Task: estimate the ML-r²SCAN result for CaMn$_4$Se$_8$ (space group No. 166).
Answer: interband ε$_2$ at 2 eV 7.4

Task: estimate the ML-r²SCAN result for Sr$_2$Ni$_2$Si (space group No. 71).
Answer: interband ε$_2$ at 2 eV 11.9

Q: What does ML-r²SCAN give for CoAuSn2 (space group P-3m1)?
A: The interband ε$_2$ at 2 eV is 20.8.

Task: estimate the ML-r²SCAN result for MgZn4Ta2 (space group I4/mcm).
Answer: interband ε$_2$ at 2 eV 18.1